Estimates for ideal, clean interfaces

crystal & functional & remark & ideal work of separation (W_sep) [J/m^2] \\
\hline
Pm-3m HoMg(100) on Fm-3m Rb2S(110) & surrogate r2SCAN+rVV10 & this method failed a lab check: work of separation & 0.8 \\
P-6m2 NbN(10-11) on Cmcm ScSi(001) & surrogate r2SCAN+rVV10 & - & 2.52 \\